Machine-learning estimates for known or invented materials

ML-r²SCAN run on Mg5Te3Se2 (I-4m2) finished: highest thickness coupling coefficient k_t² = 0.91 %
ML-r²SCAN run on NbAsO₄ (Pna2₁, orthorhombic) finished: highest thickness coupling coefficient k_t² = 13.75 %
ML-r²SCAN+rVV10 and r²SCAN run on Zr₂SnGeTe₈ (P2₁, monoclinic) finished: highest thickness coupling coefficient k_t² = 2.25 %
ML-r²SCAN run on Zr₂Pt₂AlSb (I-42d, tetragonal) finished: highest thickness coupling coefficient k_t² = 0.09 %